These calculated values have been blurred a little, so none is exact

- monoclinic HfO2 [P2_1/c], Li at an interstitial site paired with S replacing O (Li_i–S_O): approximate HSE (remark: S_O–Li_i(+7) may not be converged; the host may rearrange around S_O–Li_i(+7); the host may rearrange around S_O(+6); S_O(+6) may not be converged; a level of S_O–Li_i may be missing) pairing energy (positive means attraction) for (S_O-Li_i)⁺⁷ formed from S_O⁺⁶ + Li_i⁺¹ -1.52 eV
- monoclinic ZrO2, La replacing Zr paired with La replacing Zr (La_Zr–La_Zr): approximate HSE (remark: the host may rearrange around La_Zr–La_Zr(0)) pairing energy (positive means attraction) for (La_Zr-La_Zr)⁰ formed from La_Zr⁰ + La_Zr⁰ 1.02 eV